# Output of a DFT surrogate for possibly hypothetical materials (not first-principles results)

Compound; Symmetry; Case; Functional; Remark; Result
Lu₄SnVSe₂; P2/m; -; ML-r²SCAN+rVV10; -; plasma frequency 2.21 eV
amorphous iron-gallium-phosphorus (58 at.% Fe, 20 at.% Ga and 22 at.% P); -; -; ML-r²SCAN; a learned potential made the glass; density 7.00 g/cm³
ordered Mg₀.₂₅Cd₀.₅Zn₀.₂₅Te; I4̄; Li_Mg; ML-r²SCAN+rVV10 with HSE06 band edges; further charges may be stable; (0/1−) thermodynamic transition level above the valence band edge 0.11 eV
YHf₂Co₂; I4/mmm; -; ML-r²SCAN; -; bulk modulus K 113 GPa
strontium zirconate/BiAl₀.₅Y₀.₅O₃ heterojunction on a (001) PbZr₀.₅Ge₀.₅O₃ substrate; -; -; an ML model of a dielectric-dependent hybrid + SOC; this method failed a lab check; conduction band discontinuity ΔE_c (positive if higher in BiAl₀.₅Y₀.₅O₃) -1.43 eV
MnB4O7; Pmn21; -; ML-r²SCAN; -; m_h 15.1 m_0
ordered K₂In₀.₅Ga₀.₅Br₅; Pc; -; ML-r²SCAN+rVV10; -; CBM effective mass 0.73 m_0
amorphous silica/crystalline VWN₂ interface; -; -; ML-r²SCAN; a learned potential made the glass; W_sep (unrelaxed) 0.94 J m⁻²
LaIr₂Al₃; C2/m; (001)-oriented surface; ML-r²SCAN; -; WF 3.03 eV
orthorhombic indium vanadate (010)/hexagonal molybdenum diselenide (0001) interface; -; -; ML-r²SCAN+rVV10 with HSE06 band edges; -; valence band discontinuity ΔE_v (positive if higher in InVO₄) -3.96 eV
MgTi₄C₂N₃; P3m1; -; ML-r²SCAN; -; bulk resistivity at room temperature 40.1 μΩ cm
K₂MgH₂F₂; I4/mmm; -; ML-TASK; -; estimated E_gap 5.97 eV
P4/nmm LaOF(100) on Pm-3m KZnF3(100); -; -; ML-r²SCAN+rVV10 with HSE06 band edges; -; valence band discontinuity ΔE_v (positive if higher in LaOF) 1.36 eV
BaCa3O4; P6322; (10-10) surface; ML-r²SCAN; -; surface formation energy 0.75 J m⁻²
MgSc3GeN5; R3m; -; ML-r²SCAN; -; enthalpy of formation -1.50 eV per atom
YDS; P2₁/c; C_O, in the growth that favours it most; ML-r²SCAN with HSE06 band edges; further charges may be stable; formation energy for E_F in the middle of the band gap 3.91 eV
CuS₂O₇; P1̄; -; ML-r²SCAN+D4; -; enthalpy of formation -1.22 eV per atom
orthorhombic Pd₃B (010) contact to trigonal samarium oxysulfide (011̄1); -; -; ML-r²SCAN+rVV10 with HSE06 band edges; "this method failed a lab check; 4f levels left out"; n-type SBH 1.61 eV
In₅Si₄Rh₅; Pmm2; -; ML-PBEsol; -; shear modulus 53 GPa
amorphous antimony-tellurium-selenium (14 at.% Sb, 71 at.% Te and 15 at.% Se); -; -; ML-r²SCAN+rVV10; a learned potential made the glass; E-modulus 19.5 GPa
amorphous Si76B24 oxynitride with 21% N; -; -; ML-r²SCAN+rVV10; a learned potential made the glass; E-modulus 80 GPa
ordered MgSe₀.₂S₀.₈; R3m; Sᵢ; ML-HSE06; further charges may be stable; (1+/0) thermodynamic transition level above the valence band edge 0.38 eV
amorphous Si79Ba21 oxynitride with 20% N; -; -; ML-r²SCAN+rVV10; a learned potential made the glass; E-modulus 74 GPa
AgZn₂GaTe₄; Pnnm; Ag–Zn antisite pair, charge: 0; ML-r²SCAN+rVV10; -; energy cost of swapping two nearby atoms 0.23 eV